Estimates, from a fitted model

Columns: ML-estimated band gap [eV]; ML-estimated Young modulus [GPa]; ML-estimated highest phonon frequency ω_max [cm⁻¹]
K0.94Li0.06I, 5.9, 15.0, 141
SrBe2Bi2, 0.33, 70, 483
C6 P2 Si1, 2.6, 91, 1732
Zn0.3Cu1.7O, 2.0, 46.2, 619
InP0.98Bi0.02 (F-43m), 1.2, 83, 321
Cd0.8Zn3.2SSe2Te, 2.3, 68, 307
Ir0.58Cr0.36Se1.75P0.25, 0.79, 67, 427
Al1 Nd3 O8 Ru2, 1.0, 186, 714